compound  symmetry  functional  remark  result
CdMgSe (Cd content 50%)/Al0.5Ga0.5As0.4375Sb0.5625 heterostructure, coherently strained to (110)-oriented AlAs0.9375Sb0.0625  -  ML-HSE06 + spin-orbit coupling  this method failed a lab check  hole barrier from the first layer into the second -1.66 eV
CoMgSb6  P-3m1, no. 164  ML-r2SCAN+rVV10  -  estimated band gap 0.00 eV